Rough figures, taken from calculations and perturbed at random.

Modelling the complex formed by substitutional Si on the Al site and a N vacancy defect (Si_Al–Vac_N) in AlN with approximate HSE06 hybrid DFT, one finds that the acceptor ionization energy (-/0) is about 4.92 eV.
We report the approximate HSE06 hybrid DFT metastable (5-/4-) transition level below the conduction band for the complex formed by substitutional Hf on the Si site and substitutional P on the Si site (Hf_Si–P_Si) in β-Si3N4 (remark: some electrons of Hf_Si–P_Si(-5) may be the host's own; Hf_Si–P_Si(-5) may not be converged) as about 1.4 eV.
Going by approximate HSE06 hybrid DFT, the binding energy (> 0 is attractive) for neutral defects for the complex formed by substitutional Al on the Si site and the H interstitial (Al_Si–H_i) in quartz (SiO2) (P3_221, no. 154) should be 6.0 eV.
The approximate r2SCAN meta-GGA value of the upper bound on the 3D migration barrier for interstitial H (H_i) diffusion in rutile GeO2 (singly positive) is about 1.55 eV.
For the CBO (top layer relative to the bottom layer) for a bilayer with HfSeS on top of MoxW1−xTe2 (x = 0.25) (remark: unreliable, as it has next to no gap), the approximate r²SCAN+rVV10 with HSE06 band edges value is about -1.3 eV.
For the complex formed by substitutional P on the Si site and the H interstitial (P_Si–H_i) in β-Si3N4, the approximate HSE06 hybrid DFT binding energy (> 0 is attractive) for Fermi level at the valence band maximum is about -0.8 eV.
If approximate r2SCAN meta-GGA is used for N in place of As or P at the interface of In0.5Ga0.5P on GaAs(001) (1.56×10¹⁴ per cm²), the resulting impurity energy difference (In0.5Ga0.5P bulk minus GaAs bulk) is -0.15 eV.
Method: approximate r²SCAN with hybrid band edges; property: CBO (insulator relative to the semiconductor); structure: GaN covered by Ge0.9Sm0.1O1.95 (remark: a learned potential made the glass; this method failed a lab check: barrier for electrons; 4f levels left out); value: 0.7 eV.
The approximate r²SCAN+rVV10 value of the work per unit area to separate the interface into two free surfaces for RbNdO2(0001) grown on Sb2Te3(0001) is about 0.29 J/m2.
The short answer is that the approximate r²SCAN+rVV10 with HSE06 band edges VBO (film relative to the substrate) for P-4m2 CdZnTe2(001) [zincblende (100)] on R3m GeTe(11-20) is 0.1 eV.
We report the approximate HSE06 hybrid DFT VBO (Al0.5Ga0.5As relative to GaAs) for the interface of Al0.5Ga0.5As on GaAs(001) as -0.2 eV.
